Estimated by a model fitted to DFT

With ML-predicted hybrid DFT (HSE06), we obtain for a Si_O-Mn_La pair in hexagonal lanthana a pair binding energy (Mn_La^- + Si_O^+ → (Mn_La-Si_O)^0, energy released on pairing) of 2.24 eV.

With estimated hybrid DFT (HSE06), we obtain for an O_i-v_S pair in 2H-molybdenum disulphide a pair binding energy (neutral pair from neutral constituents, energy released on pairing) of 1.15 eV.

Calculations on a Be_i-In_Ge pair in germanium-I with estimated hybrid DFT (HSE06) yield a pair binding energy (In_Ge^- + Be_i^0 → (In_Ge-Be_i)^-, energy released on pairing) of 0.25 eV.

Calculations on interstitial Ge (Ge_i) diffusion in rocksalt magnesia (+4 charge state) with surrogate hybrid DFT (HSE06) yield a migration barrier of 2.39 eV.

Calculations on interstitial Si (Si_i) diffusion in monoclinic hafnia (+2 charge state) with estimated DFT (r2SCAN) yield a migration barrier of 2.59 eV.

With ML-estimated hybrid DFT (HSE06), we obtain for a Se_N-Nb_Al pair in wurtzite aluminum nitride (remark: shallow levels aren't counted) a (+/0) level relative to the valence band maximum of 4.51 eV.

With surrogate hybrid DFT (HSE06), we obtain for a Ta_Al-F_O pair in alpha-aluminum oxide (remark: shallow levels aren't counted) a (2-/3-) level relative to the valence band maximum of 7.35 eV.

Calculations on a Fe_i-C_Si pair in zincblende Si0.5Ge0.5 (ordered alloy) with ML-predicted hybrid DFT (HSE06) yield a pair binding energy (C_Si^0 + Fe_i^+ → (C_Si-Fe_i)^+, energy released on pairing) of 0.16 eV.

Calculations on the complex formed by a vanadium-on-Si substitution and a Bi-on-C substitution in 4H-silicon carbide with ML-predicted hybrid DFT (HSE06) yield a pair binding energy (Bi_C^+ + vanadium_Si^+ → (Bi_C-vanadium_Si)^2+, energy released on pairing) of 0.77 eV.

Calculations on a Si_O-As_Si pair in alpha-quartz silicon dioxide with ML-estimated hybrid DFT (HSE06) (remark: shallow levels aren't counted) yield a (0/-) level relative to the valence band maximum of 4.73 eV.

Calculations on a Cl_F-Al_Ca pair in fluorite calcium fluoride with ML-hybrid DFT (HSE06) yield a pair binding energy (n-type limit, EF = Ec, energy released on pairing) of 1.05 eV.

With ML-predicted hybrid DFT (HSE06), we obtain for a W_Ga-Mg_Ga pair in zincblende gallium(III) arsenide (remark: shallow levels aren't counted) a (+/0) level relative to the valence band maximum of 0.66 eV.

With ML-predicted hybrid DFT (HSE06), we obtain for a Te_O-Nb_Zr pair in baddeleyite (zirconium dioxide) a pair binding energy (Fermi level at the host's own trapped hole's level, energy released on pairing) of -0.65 eV.

With ML-predicted hybrid DFT (HSE06), we obtain for an Y_In-Sb_In pair in zincblende indium(III) phosphide (remark: shallow levels aren't counted) a (2+/+) level relative to the valence band maximum of 0.82 eV.

Calculations on Be on Zn's site next to Mn on In's site in InGaZnO4 (P2/m) (an ordered alloy) with estimated hybrid DFT (HSE06) yield a pair binding energy (Be_Zn^+ + Mn_In^+ → (Be_Zn-Mn_In)^2+, energy released on pairing) of 0.04 eV.

Calculations on a Sr_Zn-Ge_Zn pair in zincblende zinc telluride with estimated hybrid DFT (HSE06) yield a pair binding energy (p-type limit, EF = Ev, energy released on pairing) of 0.15 eV.